Output of a DFT surrogate for real and hypothetical materials (not simulated directly)

| Crystal | Symmetry | Theory | Remark | Highest phonon wavenumber at q = 0 (without LO–TO splitting) [cm⁻¹] |
|---|---|---|---|---|
| Cs2MnP2Se6 | P21/c | ML-r2SCAN+rVV10 | without LO-TO splitting | 488 |